Machine-learning estimates, not calculations

Compound & Theory & Remark & Work of separation [J/m²] \\
\hline
tetragonal NbP (001)/cubic Ca (111) & estimated r2SCAN+rVV10 & - & 2.26 \\
tetragonal Zr₂Si (101)/hexagonal MgB₂ (0001) & estimated r2SCAN+rVV10 & - & 4.74 \\
tetragonal WSi₂ (101)/β-MoTe₂ (001) & estimated r2SCAN+rVV10 & - & 0.63 \\
Cmcm YGe3(010) on P41212 TeO2(100) & estimated r2SCAN+rVV10 & this method failed a lab check: work of separation & 3.52 \\
rhombohedral Bi₂Se₃ (0001)/hexagonal Li₃P (0001) & estimated r2SCAN+rVV10 & - & 0.44 \\
ZrSi2-type HfGe₂ (010)/orthorhombic K₂Se₃ (110) & estimated r2SCAN+rVV10 & this method failed a lab check: work of separation & 0.75 \\
tetragonal Bi₂O₂Se (103)/cubic CsPbBr₃ (110) & estimated r2SCAN+rVV10 & - & 0.39 \\
hexagonal WB₂ (0001)/trigonal PtS₂ (0001) & estimated r2SCAN+rVV10 & this method failed a lab check: work of separation & 2.79 \\